Surrogate-model predictions

{"compound": "monoclinic Ga2O3", "system": "Be on the Ga site paired with an extra, interstitial F atom", "method": "surrogate HSE06", "binding energy evaluated at the host's own trapped hole's level [eV]": 0.35}
{"compound": "HfO2", "space_group": "Pca21", "system": "extra, interstitial cobalt atom beside a strontium atom occupying a hafnium site", "method": "ML-estimated HSE06", "neutral complex dissociation energy [eV]": 5.97}
{"compound": "4H-SiC", "system": "substitutional Mg on the C sublattice paired with substitutional Pt on the C sublattice", "method": "ML-estimated HSE06", "charge-conserving binding energy for Mg_C(-2) + Pt_C(0) → Mg_C–Pt_C(-2) [eV]": 0.95}
{"compound": "α-Al2O3", "system": "In on Al's site next to Te on O's site", "method": "ML-estimated HSE06", "pair binding energy for a Fermi level at the conduction band's bottom [eV]": 1.06}